Estimated by a model fitted to DFT

Compound & Functional & Work per unit area to separate the interface into two free surfaces [J/m^2] \\
\hline
rutile-type RuO2(101)/hexagonal close-packed Os(10-10) & estimated r2SCAN+rVV10 & 3.5 \\